MgB2C2 [Cmce], N on C's site | ML-r²SCAN with HSE06 band edges (remark: further charges may be stable) | (+/0) CTL above the VBM 1.8 eV
bilayer ZrNbS4 | ML-r²SCAN+rVV10 (remark: this method failed a lab check) | work of separation 0.33 J/m^2
LiZrPd [P4/nmm, no. 129] | ML-DFT (r2SCAN) | estimated E_gap 0.0 eV
amorphous Se-Ge-Si (28 at.% Ge and 22 at.% Si, balance Se) | ML-hybrid DFT (HSE06) (remark: a learned potential made the glass) | estimated Eg (without band tails) 2.0 eV
Sr₂Ti₃O₈ [C2/m, no. 12], Cl_O, in the growth regime where the defect forms most readily | ML-r²SCAN with HSE06 band edges (remark: further charges may be stable) | formation energy ΔEf with the Fermi level at the center of the bandgap -0.3 eV
Y2Mo3O12 [P-421m], (100) surface, from the bulk band edges | ML-hybrid DFT (HSE06) | valence band maximum below the vacuum level 9.4 eV
La₂MgGa [Cmcm, no. 63], (021) surface plane | ML-DFT (PBEsol) | E_surf 0.9 J/m^2
Ta₄Tl₃AgMo₄S₁₆ [P-1, no. 2] | ML-r²SCAN+rVV10 | mean κ_lat at room temperature with no phonon–isotope scattering (r2SCAN phonon BTE) 1.4 W/m-K